## Ga2SiSe (space group I-42d), (101) surface
ML-r²SCAN results
predicted surface band gap: 0.96 eV

## AgVO2 (space group R-3m)
ML-r2SCAN with spin–orbit coupling results
conduction-band spin splitting: 0.0 meV

## Na2CuCdCl6 (space group I4/m)
ML-r2SCAN+rVV10 shifted to the HSE06 gap results
direct absorption onset at α = 10 μm⁻¹: 3.15 eV

## ZnInPSe₃ (space group Pmn2₁)
ML-r2SCAN+rVV10 results
average volume per atom: 25.8 A^3/atom